According to ML-r2SCAN+rVV10, K$_{2}$MnP$_{2}$S$_{6}$ (No. 14) (remark: without LO-TO splitting) has a highest optical phonon frequency at Γ of 612 cm-1.

According to ML-r2SCAN+rVV10, Tl$_{8}$BaSnTe$_{6}$ (No. 87) (remark: without LO-TO splitting) has a highest optical phonon frequency at Γ of 117 cm-1.

According to ML-DFT-r2SCAN, PtO2 (P-1) (remark: without LO-TO splitting) has a highest optical phonon frequency at Γ of 664 cm-1.

According to ML-r2SCAN+rVV10, Sr$_{2}$BiAlSe$_{5}$ (No. 59) (remark: without LO-TO splitting) has a highest optical phonon frequency at Γ of 428 cm-1.

At the ML-PBE0 level, CsSc$_{2}$NbO$_{6}$ (No. 148) (remark: without LO-TO splitting) shows a highest optical phonon frequency at Γ of 756 cm-1.

According to ML-r2SCANh, NaGaTi2O6 (R3) (remark: without LO-TO splitting) has a highest optical phonon frequency at Γ of 766 cm-1.

At the ML-DFT-r2SCAN level, ZnBe$_{2}$Si$_{3}$N$_{6}$ (No. 8) (remark: without LO-TO splitting) shows a highest optical phonon frequency at Γ of 964 cm-1.

According to ML-DFT-r2SCAN, Ba$_{3}$ScGa$_{5}$O$_{12}$ (No. 25) (remark: without LO-TO splitting) has a highest optical phonon frequency at Γ of 787 cm-1.

At the ML-r2SCAN+U level, TiMn$_{3}$NiGeO$_{8}$ (No. 8) (remark: without LO-TO splitting) shows a highest optical phonon frequency at Γ of 738 cm-1.

At the ML-r2SCAN+U level, S$_{2}$NiGe$_{3}$O$_{8}$ (No. 212) (remark: without LO-TO splitting) shows a highest optical phonon frequency at Γ of 967 cm-1.

According to ML-DFT-r2SCAN, BaCaTi2N4 (P4mm) (remark: without LO-TO splitting) has a highest optical phonon frequency at Γ of 816 cm-1.

According to ML-DFT-r2SCAN, Ag$_{2}$GaSbTe$_{4}$ (No. 31) (remark: without LO-TO splitting) has a highest optical phonon frequency at Γ of 203 cm-1.

According to ML-r2SCAN+rVV10, TaS$_{3}$ (No. 11) (remark: without LO-TO splitting) has a highest optical phonon frequency at Γ of 494 cm-1.

According to ML-DFT-r2SCAN, Zr$_{6}$CoAu$_{2}$ (No. 189) (remark: without LO-TO splitting) has a highest optical phonon frequency at Γ of 202 cm-1.

At the ML-r2SCAN+U level, Mg$_{2}$Zn$_{3}$Zr$_{5}$O$_{15}$ (No. 9) (remark: without LO-TO splitting) shows a highest optical phonon frequency at Γ of 732 cm-1.

At the ML-r2SCAN+rVV10 level, CaPb$_{4}$Se$_{5}$ (No. 87) (remark: without LO-TO splitting) shows a highest optical phonon frequency at Γ of 168 cm-1.